Provenance: each value below was estimated by a machine-learned model emulating the named method, and none was calculated or measured. Some random noise has been added.

For an extra B atom between lattice sites with the C-on-Ge substitution as its nearest neighbour in SiGe, surrogate HSE06 gives the defect-pair binding energy (all species neutral, positive for attraction) as 2.8 eV.
Result for the RuAl(110)/TiC(001) (rock salt structure) boundary decorated with N at an areal density of 5.4 nm^-2 (remark: this method has passed no lab check, and failed one on pairs that react), surrogate r2SCAN+rVV10 level, impurity-modified work of separation: 3.1 J/m².
Turning to Te at a site normally held by O in the first coordination shell of Zr occupying one Al site in α-Al2O3, the surrogate HSE06 neutral-state binding energy amounts to about 0.1 eV.
The surrogate HSE06 number for the complex binding energy (sum of the two neutral formation energies minus that of the neutral pair) of the nearest-neighbour pair of a single C interstitial and an interstitial Hf atom in rock-salt MgO is 6.96 eV.
Within the surrogate r2SCAN approximation, the relaxed interfacial work of separation for a layer of In(101) on a substrate of fluorite-type CeO2(111) with 1.33 ML of H sandwiched between them (remark: not checked against measurements) takes the value 0.2 J/m2.
Property: binding energy (separated minus paired, all defects neutral); system: the 1NN complex of an extra Cr atom between lattice sites with the O_i defect in SiGe, ordered as zinc blende (the real alloy is random); surrogate HSE06 value: about 0.7 eV.
In the surrogate HSE06 description of SiO2 with Pd at a site normally held by Si sitting right next to Sb at a site normally held by Si, the pairing energy (isolated neutral defects minus neutral pair, positive if bound) is about 6.0 eV.
For a system consisting of an interface between CaSi and SiGe(001) containing the N-on-Si substitution (remark: an idealized interface), the surrogate r2SCAN segregation energy (minimum dopant energy over interface sites minus its energy within the semiconductor) is about -1.2 eV.
As for an extra Sc atom between lattice sites sitting between the amorphous Al2Hf2O7 film and the Si(001) surface (remark: an idealized interface; a learned potential made the glass), the energy of segregation (dopant at the optimal interface site minus dopant in the semiconductor) with surrogate r2SCAN comes out at -3.71 eV.
For an interstitial W atom and substitutional Mg on the Si site in adjacent positions in the HfSiO4 lattice (remark: all defects neutral), the pair binding energy expected from surrogate HSE06 is 7.4 eV.
The short answer is that the surrogate HSE06 complex binding energy (sum of the two neutral formation energies minus that of the neutral pair) for an extra B atom between lattice sites next to N occupying one Ge site in SiGe, ordered as zinc blende (the real alloy is random) is 4.03 eV.
Surrogate HSE06 puts the trap binding energy (last interstitial only, all species neutral, positive if trapped) for silicon containing the Co_i defect attached to the Te4V complex at 1.1 eV.
We report the surrogate HSE06 binding energy for an extra Ti atom between lattice sites adjacent to substitutional Se on the C site in C (remark: all defects neutral) as about 1.1 eV.
The surrogate r2SCAN+rVV10 work of separation for the Rh(111)/CoSi(001) (FeSi structure) junction incorporating 5.2e14 atoms/cm² of Al (remark: this method has passed no lab check, and failed one on pairs that react) is 3.4 J/m².
